Machine-learning estimates, not calculations

According to surrogate r²SCAN+rVV10, the SrS(100)/CdSiAs2(101) interface has an ideal work of separation (W_sep) of 0.36 J/m2.